| crystal | functional | remark | work of separation with slabs frozen at the interface geometry [J/m^2] |
|---|---|---|---|
| crystalline ScTa on amorphous ZrO2 | ML-DFT (r2SCAN) | a learned potential made the glass | 4.7 |